# Properties predicted by machine learning for possibly hypothetical materials

crystal; symmetry; method; result
monoclinic LiGa2Cu3GeAs2S5; #14; ML-r2SCAN+rVV10; phonon free energy at 1000 K -357 meV per atom
monoclinic Na2Mg2Se3; #15; ML-r²SCAN; E-modulus 37.3 GPa
tetragonal Pd2NbGa; #123; ML-r²SCAN; Im ε_inter at ħω = 0.75 eV 40.8
rhombohedral SrCaIrAu; #160; ML-r2SCAN+rVV10; reflection dip wavelength λ_dip 568 nm